A fitted model's guesses for materials that may not exist:

Calculations on the (1 1 0) facet of CsCd4Ga5Te12 (cesium cadmium gallium telluride) (Pmn21, #31) with ML-r2SCAN+rVV10 yield a surface energy of 0.39 J/m2.
Calculations on ordered Ga0.5In0.5Sb (P-4m2, #115) with ML-r2SCAN+rVV10 yield a static dielectric constant of 17.8.
With ML-r2SCAN+rVV10, we obtain for SiH4Se (Amm2) a hole mass of 1.30 m_e.
Calculations on amorphous Ge23S15Sb62 with an ML model of a learned potential yield a density of 5.42 g/cm³.
With ML-r2SCAN with HSE06's shift, we obtain for non-crystalline Ge20Sb19Te61 (at.%) (remark: a learned potential made the glass; this method failed a lab check) a predicted Tauc gap of 0.54 eV.
Calculations on non-crystalline (SiO2)0.547(TiO2)0.221(HfO2)0.179(Li2O)0.053 with ML-r2SCAN+rVV10 (remark: a learned potential made the glass) yield a density of 3.74 g/cm³.
With ML-r2SCAN+rVV10, we obtain for Gd3AlSn2S10 (gadolinium aluminum tin sulfide) (P-1, #2) a mean lattice thermal conductivity with one isotope of each element at 300 K by the Boltzmann equation in r2SCAN of 1.41 W/(m K).
Calculations on As8Ba2La (C2/m, #12) with ML-DFT (r2SCAN) yield a shear modulus of 20.7 GPa.
Calculations on a neutral O vacancy in LaCu5V2O12 (lanthanum copper vanadium oxide) (Pn-3, #201) (O-rich) with ML-DFT (r2SCAN) yield a formation energy of 1.46 eV.
Calculations on a Zn vacancy in Ca2La2Zn4BiP5 (Cm, #8) with ML-DD-RSH-CAM (remark: further charges may be stable) yield a transition level above valence band (0/-1) of 0.00 eV.
With ML-hybrid DFT (HSE06), we obtain for AlFe2Ag2MoO8 (P3, #143) a predicted band gap of 1.42 eV.
Calculations on Fr6I2Br3 (C2/m, #12) with ML-r2SCAN+rVV10 yield a bulk modulus of 9.7 GPa.
With ML-r2SCAN with hybrid band edges, we obtain for amorphous Al0.7Ta0.3O1.8 on a 4H-SiC substrate (remark: a learned potential made the glass; this method failed a lab check) an electron barrier of 0.77 eV.
With ML-DFT (r2SCAN), we obtain for the (110) surface of VFeRh14 (P4/mmm) a work function of 4.63 eV.
Calculations on the (1 0 1) facet of intermetallic CaZn5Al7 (Imm2, #44) with ML-RPBE yield an adsorption energy of H by RPBE of -0.04 eV.
Calculations on the (1 0 1) facet of NaLaMn2As2O (P4/nmm, #129) with ML-DFT (r2SCAN) yield an ionization potential of 3.55 eV.
With ML-DFT (r2SCAN), we obtain for the (1 1 1) facet of intermetallic Ag3Ni (P4/nmm, #129) a work function of 4.44 eV.
Calculations on Ho migration by the interstitial mechanism in Ho2Si2O7 (Pnma) (charge: 3, path: the easiest) with ML-HSE06 on a learned potential's paths yield a migration barrier of 1.83 eV.
With ML-DFT (r2SCAN), we obtain for a neutral O vacancy in Sm3Th9Mo4N2O12 (Cm, #8) (O-rich) a formation energy of 6.21 eV.
Calculations on N on S's site in La12SnGe4S28 (P1) with ML-r2SCAN with HSE06 band edges (remark: further charges may be stable) yield a transition level above valence band (0/-1) of 0.58 eV.
Calculations on the (1 1 2) facet of intermetallic Na3Pt4Ga7 (Immm, #71) with ML-DFT (r2SCAN) yield a work function of 3.60 eV.
With ML-r2SCAN+U+rVV10, we obtain for Ni(PF3)2(PF6)2 (P21/c, #14) (remark: without LO-TO splitting) a highest zone-center phonon of 1044 cm-1.
With ML-r2SCAN+rVV10, we obtain for double-layer MgMoTeO6 (remark: this method failed a lab check) a work of separation of 0.513 J/m².
Calculations on NiAl(110) bonded to CeO2(110) with ML-r2SCAN+rVV10 (remark: this method failed a lab check) yield a work of separation of 1.66 J/m².
Calculations on a single tungsten impurity atom in Mn (I-43m, #217) with ML-DFT (r2SCAN) yield a heat of solution from its element of 0.30 eV.
Calculations on SrMn2AsP (I4mm, #107) with ML-DFT (r2SCAN) yield an electronic permittivity by r2SCAN of 11.7.
With ML-r2SCAN+rVV10, we obtain for La3InO6 (lanthanum indium oxide) (Cmc21, #36) a predicted band gap of 3.24 eV.
With ML-DFT (r2SCAN), we obtain for the (1 1 2) facet of YCuSb2 (yttrium copper antimonide) (P4/nmm, #129) a work function of 4.28 eV.
Calculations on PdGe on O-terminated diamond(001) with ML-DFT (r2SCAN) yield an interface energy of -1.03 J/m².
With ML-DD-RSH-CAM, we obtain for a Sb-on-S substitution in Ac2YS9 (actinium yttrium sulfide) (Amm2, #38) (remark: further charges may be stable) a transition level above valence band (+1/0) of 1.06 eV.
Calculations on Fm-3m Al(110) on Pnma Sb2S3(100) with ML-r2SCAN+rVV10 (remark: this method failed a lab check) yield a work of separation of 0.72 J/m².
Calculations on the (11-22) surface of Mg5Si3 (P63/mcm) with ML-DFT (r2SCAN) yield a work function of 3.84 eV.